Machine-learning estimates, not calculations

[surrogate HSE06] alpha-Al2O3, substitutional Fe on the Al site next to substitutional Si on the Al site: pairing energy for Fermi level at the valence band maximum (positive = bound) = -0.83 eV
[surrogate HSE06] bixbyite In2O3 in Ia-3, #206, substitutional Be on the In site next to substitutional Cu on the In site: pairing energy for (Be_In–Cu_In)^0 formed from Be_In^0 + Cu_In^0 (positive = bound) = 0.86 eV
[estimated HSE06] GaAs, As monovacancy next to an interstitial K atom: pairing energy for (V_As–K_i)^-2 formed from V_As^-1 + K_i^+1 + 2 e⁻ (positive = bound) = 1.07 eV
[surrogate HSE06] 4H-SiC in P63mc, #186, substitutional Zn on the Si site next to a C interstitial: pairing energy for (Zn_Si–C_i)^+2 formed from Zn_Si^0 + C_i^+2 (positive = bound) = 2.63 eV
[surrogate HSE06] cubic Y2O3, substitutional Ge on the Y site next to substitutional Mg on the Y site: pairing energy for (Ge_Y–Mg_Y)^-4 formed from Ge_Y^-3 + Mg_Y^-1 (positive = bound) = -0.52 eV
[ML-estimated HSE06] beta-Si3N4 in P63/m, #176, Si on the N site next to an interstitial vanadium atom: pairing energy for neutral defects (positive = bound) = 3.08 eV
[surrogate HSE06] diamond cubic Si in Fd-3m, interstitial Cu next to interstitial Li: pairing energy for Fermi level in the middle of the gap (positive = bound) = -0.23 eV
[surrogate HSE06] monoclinic HfO2, substitutional C on the O site next to substitutional W on the Hf site: pairing energy for (C_O–W_Hf)^0 formed from C_O^-1 + W_Hf^+1 (positive = bound) = 2.81 eV
[ML-estimated HSE06] AlN, substitutional Be on the Al site next to substitutional Si on the N site: pairing energy for neutral defects (positive = bound) = 2.71 eV
[ML-estimated HSE06] 2H-MoS2, substitutional Ga on the Mo site next to substitutional Se on the S site: pairing energy for Fermi level in the middle of the gap (positive = bound) = 0.04 eV
[estimated HSE06] cubic BAs in F-43m, As on B's site next to O on As's site: pairing energy for Fermi level in the middle of the gap (positive = bound) = 2.49 eV
[estimated HSE06] alpha-SnO in P4/nmm, Si on Sn's site next to a vacancy of O: pairing energy for Fermi level in the middle of the gap (positive = bound) = 0.22 eV
[estimated HSE06] ZnTe, substitutional Ni on the Zn site next to an interstitial F atom: pairing energy for (Ni_Zn–F_i)^-3 formed from Ni_Zn^-2 + F_i^-1 (positive = bound) = -0.56 eV
[surrogate HSE06] InGaZnO4 in P2/m, #10, substitutional Ge on the Zn site next to substitutional Sn on the Zn site, ordered alloy phase: pairing energy for (Ge_Zn–Sn_Zn)^+4 formed from Ge_Zn^+2 + Sn_Zn^+2 (positive = bound) = -1.22 eV
[estimated HSE06] AlAs, As on the Al site next to substitutional Zr on the Al site: pairing energy for (As_Al–Zr_Al)^+1 formed from As_Al^0 + Zr_Al^+1 (positive = bound) = 0.31 eV
[ML-HSE06] zircon-type HfSiO4, substitutional Cu on the Hf site next to substitutional Mg on the Si site: pairing energy for (Cu_Hf–Mg_Si)^-3 formed from Cu_Hf^-1 + Mg_Si^-2 (positive = bound) = 0.23 eV
[ML-HSE06] hexagonal La2O3 in P-3m1, #164, substitutional Ga on the La site next to substitutional W on the La site: pairing energy for (Ga_La–W_La)^+2 formed from Ga_La^0 + W_La^+2 (positive = bound) = 0.44 eV
[estimated HSE06] ZnO, substitutional C on the Zn site next to substitutional Sn on the Zn site: pairing energy for (C_Zn–Sn_Zn)^+1 formed from C_Zn^0 + Sn_Zn^+1 (positive = bound) = 1.04 eV
[surrogate HSE06] anatase TiO2, substitutional Al on the Ti site next to substitutional In on the Ti site: pairing energy for (Al_Ti–In_Ti)^0 formed from Al_Ti^0 + In_Ti^0 (positive = bound) = 0.7 eV
[ML-predicted HSE06] HfZrO4 in Pc, #7, substitutional I on the O site next to substitutional La on the Hf site, ordered alloy phase: pairing energy for (I_O–La_Hf)^-2 formed from I_O^-1 + La_Hf^-1 (positive = bound) = 0.46 eV
[ML-HSE06] h-BN in P63/mmc, #194, substitutional Be on the B site next to substitutional Zn on the B site: pairing energy for neutral defects (positive = bound) = 1.1 eV
[ML-estimated HSE06] C-type Sc2O3, O interstitial next to an O interstitial: pairing energy for (O_i–O_i)^-2 formed from O_i^-2 + O_i^0 (positive = bound) = 0.18 eV
[estimated HSE06] C in Fd-3m, Cd on C's site next to interstitial H: pairing energy for (Cd_C–H_i)^0 formed from Cd_C^0 + H_i^0 (positive = bound) = 3.32 eV
[ML-predicted HSE06] CdTe, substitutional Sc on the Cd site next to a Te monovacancy: pairing energy for (Sc_Cd–V_Te)^+3 formed from Sc_Cd^+1 + V_Te^+2 (positive = bound) = -0.65 eV
[ML-estimated HSE06] low quartz (SiO2), substitutional Be on the Si site next to substitutional Sn on the Si site: pairing energy for Fermi level at the conduction band minimum (positive = bound) = -1.26 eV
[ML-predicted HSE06] zircon (ZrSiO4), substitutional Lu on the Zr site next to substitutional S on the O site: pairing energy for neutral defects (positive = bound) = 1.53 eV
[ML-predicted HSE06] Ge, interstitial Cu atom next to an interstitial H atom: pairing energy for Fermi level at the conduction band minimum (positive = bound) = 1 eV
[ML-HSE06] MgO, substitutional Ga on the Mg site next to an interstitial Fe atom: pairing energy for Fermi level at the conduction band minimum (positive = bound) = 0.7 eV
[ML-HSE06] argutite (GeO2), substitutional K on the Ge site next to substitutional Si on the Ge site: pairing energy for (K_Ge–Si_Ge)^-1 formed from K_Ge^-1 + Si_Ge^0 (positive = bound) = 0.62 eV
[ML-estimated HSE06] β-Ga2O3 in C2/m, F on O's site next to interstitial Cu: pairing energy for (F_O–Cu_i)^0 formed from F_O^+1 + Cu_i^-1 (positive = bound) = 0.92 eV
[estimated HSE06] ZnSe, substitutional C on the Se site next to substitutional Mn on the Zn site: pairing energy for (C_Se–Mn_Zn)^0 formed from C_Se^0 + Mn_Zn^0 (positive = bound) = 0.8 eV
[ML-estimated HSE06] rhombohedral LaAlO3, substitutional F on the O site next to substitutional W on the La site: pairing energy for (F_O–W_La)^0 formed from F_O^+1 + W_La^-1 (positive = bound) = 0.4 eV